Estimates, from a fitted model

# ML-estimated highest phonon frequency [cm⁻¹]; ML-estimated volume per atom [Å³/atom]; ML-estimated Young's modulus [gigapascals]; ML-estimated thermal conductivity k [W/(m K)]
FeBrCl7 is 483 28 13.6 1.3
Cs(MnAs)₂ is 256 26 46.5 1.9
Ce₀.₇Nd₀.₃S₁.₈₅ is 336 23 94 1.1
Sr₂CrGaO₅ is 751 13.3 167 3.0
K₄TeBr₂O₄ is 690 24 28.2 1.0
SrPr₂Ta₄PdO₁₆ is 867 13.2 188 1.6
EuAl2S4 is 486 23 62 1.9
Eu₂MnH₄Br₂O₄ is 2081 15.0 51 1.6
Rb₅Co₃O₂ is 413 31 19.2 1.4
TiAg₂Hg₂F₁₀ is 576 14.1 38.2 0.57
ZrCo2Ge2 is 347 14.6 213 30
VPd₅I₂ is 248 19.2 67 7.7
Nb2SiC is 635 13.6 298 31
Sr4TaGaO8 (Cmmm) is 752 13.9 162 1.8
CsBi₂AuO₅ is 675 18.7 57 1.1
As3Se4 is 280 26 30.0 1.3
In₃SbAs₂ is 215 30 65 8
GeTeO5 is 903 12.6 140 10
ScAgB2O5 is 1419 11.1 104 3.3
Cs2KMnIn6N6 is 584 19.4 87 2.8
Se3Mo is 361 22 53 5.0
HP₃ is 1898 19.3 27.5 9
CsCuSi2 (P42/mmc) is 617 34 28.5 3.0
Pr₅Sc₄Sb₃Te₉ is 216 31 68 1.2